# Predictions of a model fitted to DFT for known or invented materials (not calculations)

Li2Ge3N4 [R-3m]
functional: ML-r²SCAN
E_form: -0.3 eV/atom

barium lead iodide BaPb2I6 [P-31m]
functional: ML-HSE
estimated E_gap: 3.5 eV

Hg0.125Zn0.8125Mg0.0625Se/GaAs heterojunction grown on Al0.3125Ga0.6875As(001)
functional: ML-HSE06+SOC
remark: this method failed a lab check
conduction band offset of GaAs with respect to Hg0.125Zn0.8125Mg0.0625Se: 0.1 eV

IrTe2 contact to single-layer WSe2
functional: ML-r2SCAN+rVV10
rigid work of separation: 0.3 J/m2

amorphous Al91Sr9 oxide
functional: ML-r2SCAN with HSE06's shift
remark: a learned potential made the glass; this method failed a lab check
estimated Tauc gap: 5.5 eV

amorphous Hf67Ta24Zr9 oxide
functional: ML-r2SCAN with HSE06's shift
remark: a learned potential made the glass; this method failed a lab check
estimated Tauc gap: 5.0 eV

Ti2SbCl [R-3m]
functional: ML-r²SCAN
E_form: -0.8 eV/atom

yttrium hafnium nitride YHfN2 [R-3m], (01-15) slab
functional: ML-r²SCAN
surface energy: 1.8 J/m2

lanthanum ruthenium iridium germanide La2RuIrGe4 [Amm2]
functional: ML-r²SCAN
bare plasma frequency ω_pl: 3.9 eV

praseodymium copper germanide PrCuGe2 [Cmcm]
functional: ML-r²SCAN
remark: 4f levels left out
estimated E_gap: 0.0 eV

CaLa2SnC [P4/nmm], (100) surface
functional: ML-r²SCAN
surface energy: 0.8 J/m2

Ca2MgRu2 [Immm], (103) surface
functional: ML-r²SCAN
surface energy: 1.0 J/m2